Read every value below as a machine-learned estimate of what the stated method would give, not as a calculation or measurement. Some random noise has been added.

According to ML-predicted r²SCAN, the segregation energy (final minus initial energy as the dopant leaves the semiconductor interior for the best interface site) for substitutional Si on the Ge site at the interface that germanium (110) forms with IrGe (remark: an idealized interface) equals -0.6 eV.
ML-predicted r²SCAN | one Ru atom in an interstitial position at an interface site in the nickel germanide (MnP type)/silicon (001) stack (remark: an idealized interface) | best-site segregation energy (interface minus semiconductor interior) | -2.2 eV
The entry for the zirconium monogermanide (FeB type)/silicon (001) interface with substitutional Ga on the Si site (remark: an idealized interface) records the ML-predicted r²SCAN segregation energy (best interface site versus semiconductor bulk, negative values favour pile-up) as about -0.8 eV.
For cobalt disilicide (fluorite type) on germanium (111) with the C-on-Ge substitution at the interface (remark: an idealized interface), the bulk-to-interface segregation energy at the ML-predicted r²SCAN level of theory is 1.11 eV.
As for an interface between strontium monosilicide and SiGe (110) containing substitutional B on the Si site (remark: an idealized interface), the segregation energy per atom (most stable interface position minus a position inside the semiconductor) with ML-predicted r²SCAN comes out at about -0.75 eV.
For the Al interstitial at the interface that SiGe (110) forms with molybdenum (remark: an idealized interface), the interfacial segregation energy at the ML-predicted r²SCAN level of theory is about -2.9 eV.
For an interstitial Mo atom at the junction of europium disilicide and silicon (110) (remark: an idealized interface), the interfacial dopant segregation energy expected from ML-predicted r²SCAN is about -2.8 eV.
The ML-predicted r²SCAN result for the best-site segregation energy (interface minus semiconductor interior) of one Mo atom in an interstitial position at the interface between Hf5Ge3 and silicon (001) (remark: an idealized interface) is -2.3 eV.
Question: For one Sc atom in an interstitial position at the plane of contact between zirconium monosilicide and germanium (001) (remark: an idealized interface), what is the minimum segregation energy (interface minus semiconductor interior, at the most favourable site) in ML-predicted r²SCAN? Answer: -1.99 eV.
Density functional theory with ML-predicted r²SCAN puts the segregation energy per dopant atom for the Zn interstitial at the plane of contact between ytterbium and germanium (110) (remark: an idealized interface) at -3.0 eV.
The segregation energy (best interface site versus semiconductor bulk, negative values favour pile-up) for interstitial Ni at the interface of germanium (001) with an overlayer of Pt3Sn (relaxed from COD 1523555) (remark: an idealized interface), according to ML-predicted r²SCAN, is -1.15 eV.
Using ML-predicted r²SCAN, we find that the best-site segregation energy for substitutional Bi at the buried interface of Hf4CuSi4 (relaxed from COD 7213544)-covered silicon (110) (remark: an idealized interface) is -1.9 eV.
